Crystal & Space group & System & Theory & Result \\
\hline
monoclinic YSe2 (yttrium selenide) & C2/m & temperature: 300 & ML-r²SCAN & average lattice thermal conductivity κL at room temperature without isotope scattering (Boltzmann transport equation, r2SCAN) 4.7 W/mK \\
Al2ZnGaC4N9 & R-3c & - & ML-r²SCAN & average lattice thermal conductivity κL at room temperature without isotope scattering (Boltzmann transport equation, r2SCAN) 7.0 W/mK \\
monoclinic NaVO3 (sodium vanadium oxide) & Cc & for T = 300 K & ML-r²SCAN & isotopically pure κph 1.75 W/mK \\
triclinic Zn3MoO6 (zinc molybdenum oxide) & P1 & - & ML-r²SCAN & average lattice thermal conductivity κL at room temperature without isotope scattering (Boltzmann transport equation, r2SCAN) 1.76 W/mK \\
orthorhombic K2CuVTe2Sb2 & Fdd2 & temperature: 300 & ML-r²SCAN & average lattice thermal conductivity κL at room temperature without isotope scattering (Boltzmann transport equation, r2SCAN) 0.46 W/mK \\
rhombohedral WO2F2 & R3c & for T = 300 K & ML-r²SCAN+rVV10 & isotopically pure κph 3.01 W/mK \\
monoclinic Al4SiTe8 & C2/m & - & ML-r²SCAN & average lattice thermal conductivity κL at room temperature without isotope scattering (Boltzmann transport equation, r2SCAN) 1.98 W/mK \\
rhombohedral Ba6Sc2W3O18 (barium scandium tungsten oxide) & R-3m & for T = 300 K & ML-r²SCAN & isotopically pure κph 3.5 W/mK \\
trigonal Ca3Te3Pd3W2O24 & P-31c & for T = 300 K & ML-r²SCAN & isotopically pure κph 6.2 W/mK \\
monoclinic CsC3ON3 & P2/c & for T = 300 K & ML-r²SCAN & isotopically pure κph 0.87 W/mK \\
monoclinic SrSnV2WO11 & Pc & for T = 300 K & ML-r²SCAN & isotopically pure κph 1.30 W/mK \\
monoclinic DyGdO2Te & C2 & temperature: 300 & ML-r²SCAN & average lattice thermal conductivity κL at room temperature without isotope scattering (Boltzmann transport equation, r2SCAN) 5.2 W/mK \\